Learned estimates of DFT results.

According to ML-r2SCAN+rVV10, P2_13 RhSi (111) deposited on P2_1/c MoO2 (010) (remark: this method failed a lab check) has a separation work of 1.9 J/m^2.

According to ML-r2SCAN+rVV10, Ibam SiS2 (010) deposited on Fm-3m Cs2SnCl6 (110) (remark: this method failed a lab check) has a separation work of 0.1 J/m^2.

According to ML-r2SCAN+rVV10, I4/mmm Sr4As2O(001) on Fd-3m Ge(111), fit 3 (remark: this method failed a lab check) has a separation work of 1.1 J/m^2.

According to ML-r2SCAN+rVV10, Fm-3m YSe(100) on P42/mnm MnF2(110) (remark: this method failed a lab check) has a separation work of 0.9 J/m^2.

According to ML-r2SCAN+rVV10, F-43m BAs(110) on R-3m B6P(10-11) (remark: this method failed a lab check) has a separation work of 3.0 J/m^2.

According to ML-r2SCAN+rVV10, I4_1/amd ScVO4 (101) deposited on P6_3mc CdS (11-20) (remark: this method failed a lab check) has a separation work of 0.5 J/m^2.

According to ML-r2SCAN+rVV10, Fd-3m C (100) deposited on R-3c Al2O3 (0001) (remark: this method failed a lab check) has a separation work of 1.2 J/m^2.

According to ML-r2SCAN+rVV10, Fm-3m LiH (100) deposited on Pa-3 PtP2 (100) (remark: this method failed a lab check) has a separation work of 0.8 J/m^2.

According to ML-r2SCAN+rVV10, R-3c AlF3 (01-12) deposited on Fdd2 Y3Ge5 (010) (remark: this method failed a lab check) has a separation work of 1.0 J/m^2.

At the ML-r2SCAN+rVV10 level, P4_2/mnm MgF2 (110) deposited on Pnma LaBO3 (101) (remark: this method failed a lab check) shows a separation work of 0.9 J/m^2.

At the ML-r2SCAN+rVV10 level, P4_2/mnm TiO2 (100) deposited on Pnma GeS (100) (remark: this method failed a lab check) shows a separation work of 0.3 J/m^2.

At the ML-r2SCAN+rVV10 level, Im-3m Li (100) deposited on P4_2/nmc Nb4O5 (100) (remark: this method failed a lab check) shows a separation work of 2.6 J/m^2.

According to ML-r2SCAN+rVV10, Im-3m Nb(110) on P21/m V2O5(001) (remark: this method failed a lab check) has a separation work of 4.3 J/m^2.

At the ML-r2SCAN+rVV10 level, P4_2/nmc HfO2 (100) deposited on I4/m Ba2CaWO6 (110) (remark: this method failed a lab check) shows a separation work of 2.0 J/m^2.

At the ML-r2SCAN+rVV10 level, Pmc2_1 AlInN2 (010) [wurtzite (10-10)] deposited on R-3m Ge4As2Te7 (0001) (remark: this method failed a lab check) shows a separation work of 0.6 J/m^2.

According to ML-r2SCAN+rVV10, Fm-3m Li2O(111) on P63/mmc Nb2AlC(10-10), fit 2 (remark: this method failed a lab check) has a separation work of 0.8 J/m^2.